{"formula": "ordered CdIn0.8Ga1.2SnSb4", "sg": "P4/mmm", "xc": "ML-DFT-HSE06", "predicted band-gap energy [eV]": 0.22}